Formula, Space group, Case, Functional, Remark, Result
InAl3N4, P-43m, N vacancy, ML-hybrid DFT (HSE06), further charges may be stable, (1-/0) acceptor level above the valence band 3.88 eV
ScIn7Sb, P4/nmm, -, ML-DFT (r2SCAN), -, ΔH_f -0.15 eV/atom
cubic zinc selenide (110) with a monoclinic tantalum triselenide (10-1) overlayer, -, -, ML-r²SCAN+rVV10 with HSE06 band edges, this method failed a lab check, Schottky barrier height for electrons 1.39 eV
Pd3Ag7Ga2La6Sr3, Amm2, -, ML-DFT (r2SCAN), -, plasma frequency 2.42 eV
CaBaPBr, R3m, -, ML-r²SCAN+rVV10, -, ΔH_f -1.81 eV/atom
monolayer WSi2N4 on NbSe2, -, -, ML-r²SCAN+rVV10, -, ideal work of separation (unrelaxed) 0.31 J m-2
In4MgSb4Se, Cm, -, ML-r²SCAN+rVV10, -, m_e* 0.061 m0
Sr-doped Ag at 450 K, -, -, ML-DFT (r2SCAN), -, free energy of solute segregation to grain boundaries -0.97 eV